| Compound | Symmetry | System | Theory | Remark | Result |
|---|---|---|---|---|---|
| monolayer germanium monosulfide/indium(001) interface | - | - | ML-r²SCAN+rVV10 with HSE06 band edges | this method failed a lab check | n-SBH 0.85 eV |
| (130)-oriented orthorhombic CaNd4O6 surface | #63 | - | an ML model of the study of adsorption in HSE06 (starting from r²SCAN's structures) | - | energy of oxygen adsorption with the Heyd–Scuseria–Ernzerhof (HSE06) functional -2.13 eV |
| amorphous Fe25Ni3Zr72 | - | - | ML-r²SCAN | a learned potential made the glass; the modulus is about 15% above a fully relaxed glass's | Young's modulus 68 GPa |
| monoclinic Ca5MgO6 | #12 | - | ML-HSE | - | predicted energy gap 5.57 eV |
| I-42d ZnGeP2(110) on P4/nmm AcOCl(001) | - | - | ML-r²SCAN+rVV10 | this method failed a lab check | W_sep 0.29 J/m^2 |
| amorphous WO3-GeO2 (37 mol% GeO2, balance WO3) | - | - | ML-r²SCAN | a learned potential made the glass | DC dielectric constant 8.4 |
| tetragonal Mg4ScO5 | #87 | - | ML-r²SCAN | - | predicted energy gap 0.00 eV |
| crystalline Zr3TiN4 on amorphous Al2O3 with 4.5 O/nm² between them | - | - | ML-r²SCAN | a learned potential made the glass | unrelaxed interfacial separation energy per unit area 4.34 J/m^2 |
| amorphous Si0.82Y0.08Sr0.06Sc0.04O1.88 | - | - | ML-r²SCAN | a learned potential made the glass | E_form -3.03 eV atom⁻¹ |
| amorphous Co83Hf9Nb8 | - | - | ML-r²SCAN | a learned potential made the glass | mass density (ρ) 9.80 g/cc |
| (111)-oriented cubic RuPdAs6 surface | #201 | - | ML-r²SCAN | - | electron work function 4.81 eV |
| Hf0.1Ti0.9O2 in contact with InGaAs2 | - | - | ML-r²SCAN with hybrid band edges | a learned potential made the glass; this method failed a lab check | electron tunneling barrier 1.47 eV |
| amorphous La0.88Si0.12OxNy (N/(N+O) = 0.26) | - | - | ML-r²SCAN with HSE06's shift | a learned potential made the glass; this method failed a lab check | predicted Tauc gap 3.20 eV |
| (012)-oriented orthorhombic Eu2In surface | #62 | - | ML-RPBE | - | DFT (RPBE) adsorption energy for S* -2.85 eV |
| amorphous Al2O3-SiO2-ZrO2 (37.6 mol% ZrO2 and 21.2 mol% Al2O3, balance SiO2) | - | - | ML-r²SCAN | a learned potential made the glass | DC dielectric constant 9.8 |
| gallium(010)/scheelite-type lead tungstate (101) | - | - | ML-r²SCAN+rVV10 with HSE06 band edges | - | n-SBH 1.80 eV |
| SnSe | Pnma | at 300 K | ML-r²SCAN+rVV10 | - | isotopically pure lattice thermal conductivity 1.92 W/(m K) |
| monoclinic Sr3Zr4V(AsO4)8 | #5 | - | ML-r²SCAN+rVV10 | - | shear modulus 32.3 GPa |
| (221)-oriented monoclinic La3PSe2 surface | #15 | - | ML-r²SCAN+rVV10 | - | surface energy γ 0.82 J/m^2 |
| KNb0.5Ta0.5O3/strontium hafnate heterojunction grown on SrTiO3(001) | - | - | an ML model of a dielectric-dependent hybrid+SOC | this method failed a lab check | VBO (KTa0.5Nb0.5O3 relative to SrHfO3) 0.19 eV |
| fcc gold(100)/cubic lead selenide (100) | - | - | ML-r²SCAN+rVV10 | this method failed a lab check | W_sep 1.06 J/m^2 |
| Mg2TeS | Pna21 | at 300 K | ML-r²SCAN+rVV10 | - | isotopically pure lattice thermal conductivity 7.2 W/(m K) |
| triclinic Na6LaGaP2O11 | #2 | - | ML-r²SCAN | - | predicted energy gap 4.46 eV |
| amorphous Al63Ba37 oxide | - | - | ML-r²SCAN with HSE06's shift | a learned potential made the glass; this method failed a lab check | predicted Tauc gap 5.18 eV |